At the ML model of a learned potential level, amorphous Si83Al13Sr4 oxynitride with 24% N shows a density of 2.60 g cm⁻³.

At the ML model of a learned potential level, amorphous Sr53Si47 oxynitride with 24% N shows a density of 3.77 g cm⁻³.

At the ML model of a learned potential level, amorphous Si$_{36}$Te$_{28}$Ga$_{16}$Ge$_{13}$S$_{7}$ shows a density of 4.37 g cm⁻³.

At the ML model of a learned potential level, amorphous S$_{52}$Sb$_{37}$Te$_{11}$ shows a density of 4.35 g cm⁻³.

According to an ML model of a learned potential, amorphous S$_{28}$Ge$_{27}$Si$_{23}$Te$_{22}$ has a density of 3.45 g cm⁻³.

At the ML model of a learned potential level, amorphous Si19Ge8Se73 shows a density of 3.38 g cm⁻³.

At the ML model of a learned potential level, amorphous Si56Al32Ta12 oxide shows a density of 2.96 g cm⁻³.

At the ML model of a learned potential level, amorphous Al48Y37Si9Ti6 oxide shows a density of 3.85 g cm⁻³.